Machine-learning estimates for materials that may not exist (not first-principles results)

formula, symmetry, case, functional, result
Ni₂LaS₃, P3̄m1, -, ML-r²SCAN+rVV10, estimated band gap 0.0 eV
HgH₄TeO₆, Pna2₁, "(111) surface plane, from the bulk band edges", ML-DFT-HSE06, ionization energy 8.2 eV